Values estimated by a neural network for materials that may not exist (not simulated directly)

When orthorhombic Ru12Ag2Al9Li6 (Immm) is calculated with ML-r²SCAN, the formation energy is -0.33 eV per atom.